Calculated results with some random noise added

A pair made of a C-for-O substitution and the O vacancy in m-HfO2 was studied in approximate HSE06 hybrid DFT, where its binding energy (positive if they attract) (between neutral defects) equals 3.94 eV. A pair made of a Sc-for-Al substitution and a native N interstitial in w-AlN was studied in approximate HSE06 hybrid DFT, where its binding energy (positive if they attract) (between neutral defects) equals 0.45 eV. Within approximate HSE06 hybrid DFT, C on N's site next to In on Ga's site in wurtzite GaN (space group P63mc) is found to have a binding energy (positive if they attract) (C_N(0) + In_Ga(0) → C_N–In_Ga(0)) of 0.05 eV. Ga on As's site next to Se on As's site in zinc-blende GaAs (space group F-43m) was studied in approximate HSE06 hybrid DFT, where its binding energy (positive if they attract) (Fermi level at the valence band's top) equals -0.07 eV. A pair made of a Mg-for-Ti substitution and a H interstitial defect in anatase TiO2 (space group I4_1/amd, no. 141) was studied in approximate HSE06 hybrid DFT (remark: the host may rearrange around Mg_Ti–H_i(+1)), where its binding energy (positive if they attract) (Mg_Ti(0) + H_i(+1) → Mg_Ti–H_i(+1)) equals -0.42 eV. Within approximate HSE06 hybrid DFT, a pair made of an Al-for-Zr substitution and a La-for-Hf substitution in ordered Hf0.5Zr0.5O2 (space group Pc, no. 7) (ordered alloy structure) (remark: the host may rearrange around Al_Zr–La_Hf(0)) is found to have a transition level above valence band (0/-2) of 1.42 eV. Cr(i) diffusion in α-quartz SiO2 (charge state +2, unpaired electrons: 4) was studied in approximate r2SCAN meta-GGA, where its migration barrier (along [0 0 1]) equals 0.56 eV. Within approximate HSE06 hybrid DFT, a pair made of a Si-for-Zr substitution and a F interstitial defect in m-ZrO2 (remark: the host may rearrange around Si_Zr–F_i(0); Si_Zr–F_i can rearrange into a lower defect; the host may rearrange around F_i(0); F_i can rearrange into a lower defect) is found to have a binding energy (positive if they attract) (between neutral defects) of 0.55 eV.